Machine-learning estimates for known or invented materials

1. Nb₃WSe₂Te₆ [Imm2]: ML-r2SCAN+rVV10 formation energy -0.53 eV/atom